Estimates, from a fitted model

It is known that the U-Pb compound U<sub>5</sub>Pb<sub>3</sub> has an ML-estimated enthalpy of formation of -0.13 eV/atom.